# Output of a DFT surrogate for materials that may not exist

compound; theory; remark; electron barrier [eV]
Ca2N on diamond(001); ML-r2SCAN with HSE06 band edges; this method failed a lab check; 4.24
CdS(0001) covered by NbRh; ML-r2SCAN with HSE06 band edges; this method failed a lab check; -0.10
β-Ga2O3(100) covered by ZrW2; ML-r2SCAN with HSE06 band edges; this method failed a lab check; 0.23
Si(001) covered by NbAu2, with segregated Ge; ML-r2SCAN with HSE06 band edges; this method failed a lab check; 0.52
Co on GaN(000-1); ML-r2SCAN with HSE06 band edges; this method failed a lab check; 1.12
InP(110) covered by Nb4N5; ML-r2SCAN with HSE06 band edges; this method failed a lab check; 0.34
InAs(110) covered by MoIr3; ML-r2SCAN with HSE06 band edges; this method failed a lab check; -0.55
InGaAs2(110) covered by Hf5Si3; ML-r2SCAN with HSE06 band edges; this method failed a lab check; -0.13
YPt2 on 6H-SiC(0001); ML-r2SCAN with HSE06 band edges; this method failed a lab check; 1.42
GaP(001) covered by YC2; ML-r2SCAN with HSE06 band edges; this method failed a lab check; 0.98
Si(111) covered by Er5Si3, with segregated Al; ML-r2SCAN with HSE06 band edges; "this method failed a lab check; 4f levels left out"; 0.34
3C-SiC(110) covered by Be2Fe; ML-r2SCAN with HSE06 band edges; this method failed a lab check; 0.42
InP(001) covered by PdGa; ML-r2SCAN with HSE06 band edges; this method failed a lab check; 0.45
ScGe on AlN(0001); ML-r2SCAN with HSE06 band edges; this method failed a lab check; 2.25
ZnS(001) covered by Cr3Ge; ML-r2SCAN with HSE06 band edges; this method failed a lab check; 1.30
Au2Ga on Ge(111); ML-r2SCAN with HSE06 band edges; this method failed a lab check; 0.71
Zr3Ga2 on Ga2AsP(110); ML-r2SCAN with HSE06 band edges; this method failed a lab check; 0.93
AuGa on Si(111), with segregated Zn; ML-r2SCAN with HSE06 band edges; this method failed a lab check; 0.73
Si(001) covered by YNi; ML-r2SCAN with HSE06 band edges; this method failed a lab check; 0.25
Mg on AlN(000-1); ML-r2SCAN with HSE06 band edges; this method failed a lab check; 1.75
PtSn on c-BN(001); ML-r2SCAN with HSE06 band edges; this method failed a lab check; 3.35
diamond(110) covered by C49-TiSi2; ML-r2SCAN with HSE06 band edges; this method failed a lab check; 4.23
MnSi on β-Ga2O3(001); ML-r2SCAN with HSE06 band edges; this method failed a lab check; 0.44
AlGaSb2(110) covered by YGa2; ML-r2SCAN with HSE06 band edges; this method failed a lab check; 0.37
diamond(001) covered by HfNi2Ga; ML-r2SCAN with HSE06 band edges; this method failed a lab check; 4.23
Si(110) covered by ScGa2, with segregated Sc; ML-r2SCAN with HSE06 band edges; this method failed a lab check; 0.34
AlGaN2(10-10) covered by YB12; ML-r2SCAN with HSE06 band edges; this method failed a lab check; 1.59
ZnO(0001) covered by Nb3Au; ML-r2SCAN with HSE06 band edges; this method failed a lab check; -0.69
CdS(000-1) covered by MoP; ML-r2SCAN with HSE06 band edges; this method failed a lab check; 0.41
CdS(000-1) covered by Ir; ML-r2SCAN with HSE06 band edges; this method failed a lab check; 0.33
3C-SiC(001) covered by PdAs2; ML-r2SCAN with HSE06 band edges; this method failed a lab check; 0.57
OsO2 on Si(001), with segregated Ga; ML-r2SCAN with HSE06 band edges; this method failed a lab check; 0.53